{"formula": "Ga4Nb3Ge9 (111) surface", "sg": "P4/mmm, no. 123", "xc": "ML-r²SCAN", "surface energy per unit area [J/m²]": 0.98}